Surrogate-model predictions

marcasite-type NiSb₂ (010)/cubic Li₃Sb (110) junction by surrogate r2SCAN+rVV10 (remark: this method failed a lab check: work of separation) -> ideal work of separation (W_sep) 0.91 J m-2
Ni(001) on Ti-ended Ti3SiC2(0001) (312 MAX structure) by surrogate r2SCAN+rVV10 (remark: this method has passed no lab check, and failed one on pairs that react) -> separation work 5.32 J m-2
cubic ZrC (100)/tetragonal Nb₅Ge₃ (110) junction by surrogate r2SCAN+rVV10 -> ideal work of separation (W_sep) 2.89 J m-2
Fd-3m LaNi2(111) on R-3m Sb(0001) by surrogate r2SCAN+rVV10 -> ideal work of separation (W_sep) 1.6 J m-2
I4/m Nb5Se4(100) on P63/mmc Ti(10-11) by surrogate r2SCAN+rVV10 -> ideal work of separation (W_sep) 2.14 J m-2
orthorhombic KNbO₃ (100)/rhombohedral BiFeO₃ (112̄0) junction by surrogate r2SCAN+rVV10 -> ideal work of separation (W_sep) 0.81 J m-2
L12 NbRh₃ (111)/tetragonal MoO₂ (100) junction by surrogate r2SCAN+rVV10 -> ideal work of separation (W_sep) 2.47 J m-2
orthorhombic YSi (111)/β-K₂SO₄ (001) junction by surrogate r2SCAN+rVV10 (remark: this method failed a lab check: work of separation) -> ideal work of separation (W_sep) 0.42 J m-2